These calculated values have been blurred a little, so none is exact.

As for gold diffusing interstitially in rhombohedral lithium tantalate (R3c, +1 charge state) (remark: The r2SCAN search in 80 sites also met a path whose top is at only about 1.3 eV), the migration barrier (within the (0 0 1) plane) with approximate r2SCAN comes out at 1.5 eV.
Within the approximate PBE0 approximation, the transition level above valence band (-1/-3) for a lanthanum-on-zirconium substitution next to a magnesium-on-zirconium substitution in m-zirconia (remark: the host may rearrange around La_Zr–Mg_Zr(-1)) takes the value 2.44 eV.
Note on a substitutional aluminum atom next to chromium in an interstitial position in silicon (Si): transition level above valence band (+1/0) with approximate HSE06 is about 0.16 eV.
For reference, the approximate r2SCAN energy relative to the main interface site (in place of Si, in the fifth atomic layer of Si) for an interfacial Sn_Ge or Sn_Si defect in the Ge/Si(110) heterostructure (1.59 × 10¹⁴ atoms per square centimeter) is 0.0 eV.
Going by approximate r2SCAN+rVV10 with HSE06 band edges, the electron barrier from the lower sheet into the upper for BiOBr on GaS should be -1.24 eV.
